Mg$_{3}$Pd$_{7}$Bi$_{4}$ in C2/m, monoclinic; ML-r2SCAN; states at Fermi level: 0.349 per eV per atom
Ca$_{3}$Rh$_{2}$Pt$_{4}$ in C2/m, monoclinic; ML-r2SCAN; interband ε2 (1 eV): 41.9
La$_{4}$Hf$_{4}$Ti$_{2}$Zn$_{3}$F in P$\bar{4}$m2, tetragonal; ML-r2SCAN; lowest plasma frequency: 1.39 eV
BiCu$_{23}$GaAs$_{6}$PS$_{32}$ in Cm, monoclinic; ML-r2SCAN+rVV10; vibrational free energy (600 K): -142 meV/atom